- chromium monoboride deposited on SiGe(110): ML-r²SCAN interface energy 1.74 J/m²
- YIr2 on GaN(000-1): ML-r²SCAN interface energy 1.14 J/m²